Neural-network predictions.

Cu3NbSe2O2 (Pmn2_1, orthorhombic)
functional: ML-r2SCAN
ε_elec from r2SCAN: 7.76

In2(HVO3)3 (P63/m)
functional: ML-r2SCAN
shear modulus of elasticity: 18.1 GPa